compound & symmetry & case & method & remark & result \\
\hline
ZnBeSe2 & I-42d & substitutional N impurity at the Se site (N_Se), in the growth limit that most favours this defect & ML-r2SCAN with HSE06 band edges & further charges may be stable & defect formation energy at mid-gap 1.57 eV \\
BiHf on amorphous HfO2 & - & - & ML-r²SCAN & a learned potential made the glass & unrelaxed interfacial separation energy per unit area 1.54 J/m2 \\
(001) Hg2(OH)3F surface & P2_1/m & from the bulk band edges & ML-r2SCAN+rVV10 & - & IP 6.51 eV \\
amorphous Ga20Sb24Se43Te13 & - & - & an ML model of a learned potential & - & ρ 5.18 g cm⁻³ \\
a-As10Te76S7Se7 & - & - & ML-r2SCAN+rVV10 & a learned potential made the glass & formation energy 0.11 eV per atom \\
Sr6ZnIn3 & P2_1/m & - & ML-r²SCAN & - & incompressibility 24.3 GPa \\
hexagonal LiPd(10-10)/antifluorite Li2O(111) & - & - & ML-r2SCAN+rVV10 & this method failed a lab check & work of separation W_sep 0.84 J/m2 \\
Al2Ge6PdPt3 & Pmn2_1 & - & ML-r²SCAN & - & heat of formation -0.49 eV per atom \\
Ca3CuTe12 & P4/mmm & - & ML-r²SCAN & - & predicted band gap 0.00 eV \\
bilayer CaCl2 & - & - & ML-r2SCAN+rVV10 & this method failed a lab check & ideal work of separation 0.194 J/m2 \\
Zr7WTa16 & P6/mmm & - & ML-LDA & - & modulus of elasticity in shear 48.1 GPa \\
Sc4MnZnTe4Se4 & P2_12_12_1 & 300 K & ML-r²SCAN & - & κ_lat without phonon-isotope scattering 1.74 W m-1 K-1 \\